Estimates, from a fitted model

Columns: ML-estimated κ_L [W/(m K)]; ML-estimated thermal conductivity λ [W/mK]; ML-estimated Hill shear modulus [GPa]; ML-estimated volume per atom [Å³ per atom]; ML-estimated formation enthalpy [eV/atom]
FePTe = 14.4, 9.5, 106, 16.71, -0.32
calcium praseodymium iron antimonide Ca0.09Pr0.81Fe4Sb12 = 1.24, 1.58, 56, 22.4, -0.21
OsZr2Se (Im-3) = 5.6, 8.9, 67, 19.14, -1.0
iridium indium sulfide IrInS = 9.3, 7.9, 61, 18.30, -0.52
VNiSn (F-43m) = 6.7, 5.8, 58, 16.30, -0.20
calcium aluminum phosphide Ca3Al2P4 = 2.44, 3.19, 37.5, 22.3, -1.2
CsGdTe3Hg = 0.54, 0.53, 11.8, 37.0, -1.1
calcium cerium antimonide Ca3.5Ce0.5Sb3 (I-43d, no. 220) = 1.29, 1.19, 25.2, 30.9, -1.2
intermetallic NbBaAu = 2.96, 3.84, 20.9, 26.2, -0.26
SiSe = 7.1, 7.0, 17.3, 24.2, -0.43
Cu12In4S13 = 2.25, 1.46, 23.0, 18.36, -0.48
Ag0.8InZn0.2Se2 = 0.72, 0.95, 15.6, 26.4, -0.51
rubidium cadmium indium selenide RbCdInSe3 (F-43m, no. 216) = 1.07, 0.94, 11.3, 31.2, -0.9
silver zinc phosphide AgZnP = 1.34, 1.75, 37.0, 17.21, -0.18
sodium tin silver sulfide Na2SnAg2S4 = 0.51, 0.58, 12.4, 23.2, -0.69
Gd0.04Nd0.96Zn = 3.23, 10.2, 24.9, 24.5, -0.37
EuCo1.92As1.85P0.15 = 5.3, 10.2, 43.9, 17.23, -0.72
Eu2MnSb2 = 1.39, 1.60, 24.2, 31.2, -1.0
scandium cobalt germanide ScCo2Ge = 15.3, 24.5, 78, 13.29, -0.61
ruthenium antimonide RuSb3 = 3.80, 4.72, 58, 23.6, -0.23
tantalum manganese germanide TaMnGe = 6.9, 5.7, 92, 14.69, -0.35
Zn3SeTe2 = 9.5, 5.9, 25.8, 26.1, -0.69
praseodymium gold arsenide PrAuAs2 (P4/nmm, no. 129) = 2.45, 11.9, 38.6, 21.4, -0.9
lanthanum cerium iron antimonide La0.178Ce0.712Fe4Sb12.02 = 1.44, 1.85, 58, 22.3, -0.23
cerium lanthanum oxide Ce0.9La0.1O2 = 7.7, 8.0, 79, 13.51, -3.8
potassium silver sulfide KAgS (Pnma, no. 62) = 0.98, 0.92, 13.6, 25.1, -0.80
Cd3P10In2 = 4.51, 3.24, 29.1, 22.6, -0.20
TbLi2As2 = 3.24, 3.34, 40.7, 19.34, -1.1
niobium tantalum cobalt antimonide Nb0.8256Ta0.0344CoSb (F-43m, no. 216) = 3.91, 6.7, 74, 17.67, -0.34
intermetallic YbNiBi = 3.78, 7.0, 33.7, 21.8, -0.61
barium nickel silver antimonide BaNi2Ag9Sb5 = 0.56, 12.0, 22.3, 20.7, -0.17
CuIr2Te3.81S0.19 = 3.79, 3.07, 24.6, 22.9, -0.27